Surrogate-model predictions for materials that may not exist:

Calculations on LiBaInO3 [P21/m, #11] with ML-r²SCAN yield a predicted direct band gap deformation potential ∂E_g,dir/∂ln V of -5.2 eV. Calculations on Ga13P7H3Pb9Cl27 [Pc] with ML-r2SCAN+rVV10 yield a predicted lowest direct bandgap of 2.1 eV. Calculations on Hf2Ti8NbAlAu12 [F-43m] with ML-r²SCAN yield a L* of 76. Calculations on HfPt2Ni2 [I4/mmm, #139] with ML-r²SCAN yield a lateral contraction ratio ν of 0.33. Calculations on BaIn2GeCu [I4mm, #107] with ML-r²SCAN yield a reflectivity at 650 nm of 56 %. Calculations on Mg6Ta4Al14In3Bi3C3 [P-6m2, #187] with ML-r²SCAN yield a resistivity × MFP along the best axis of 18 ×10⁻¹⁶ Ω m². Calculations on Li2Zn2O3 [P43212, #96] with ML-r²SCAN yield an average phonon frequency ⟨ω⟩ of 363 cm^-1. Calculations on Cs3LaU2N6 [C2/m, #12] with ML-r²SCAN yield an average volume per atom of 20 Å^3/atom. With ML-r²SCAN, we obtain for Ba3La4Zn2 [C2/m] a lateral contraction ratio ν of 0.26. With ML-r²SCAN, we obtain for CaPtZn4 [F-43m, #216] an imaginary part of the dielectric constant due to interband transitions at 5 eV of 7.0. Calculations on Sr4Ga4Co3Sn4Ir [C2, #5] with ML-r²SCAN yield an imaginary part of the dielectric constant due to interband transitions at 0.75 eV of 29. Calculations on HfCrAgS4 [R-3m, #166] with ML-r²SCAN yield a MFA critical temperature T_c of 107 K.